Surrogate-model predictions

Within ML-predicted r2SCAN+rVV10, TaTe4(100) [P4/mcc] grown on InSe(0001) [R3m] (remark: this method failed a lab check: work of separation) is found to have an ideal work of separation of 0.24 J m⁻².

Within ML-predicted r2SCAN+rVV10, Mo3Ga(100) [Pm-3n] grown on Nb3Te4(10-10) [P6_3/m] is found to have an ideal work of separation of 2.33 J m⁻².

Within ML-predicted r2SCAN+rVV10, I4/mmm Y2BiO2(103) on Fm-3m NbN(100) is found to have an ideal work of separation of 1.45 J m⁻².

Within ML-predicted r2SCAN+rVV10, P4/mbm Mo3B2(100) on P63/mmc Hf(0001) is found to have an ideal work of separation of 4.89 J m⁻².

Pt2Si3(10-10) [P6_3/mmc] grown on TiO2(112) [I4_1/amd] was studied in ML-predicted r2SCAN+rVV10 (remark: this method failed a lab check: work of separation), where its ideal work of separation equals 1.11 J m⁻².

Within ML-predicted r2SCAN+rVV10, IrO2(101) [P4_2/mnm] grown on Ir(100) [Fm-3m] is found to have an ideal work of separation of 3.53 J m⁻².

P6/mmm YGa2(0001) on Pnma Co2Si(001) was studied in ML-predicted r2SCAN+rVV10, where its ideal work of separation equals 3.61 J m⁻².

Within ML-predicted r2SCAN+rVV10, Im-3m W(110) on F-43m InAs(100) (remark: this method failed a lab check: work of separation) is found to have an ideal work of separation of 2.82 J m⁻².